Rough figures, taken from calculations and perturbed at random

Within approximate HSE, Ti on Hf's site next to Y on Hf's site in HfO2 [Pca21] is found to have a transition level above valence band (-1/-2) of 3.58 eV.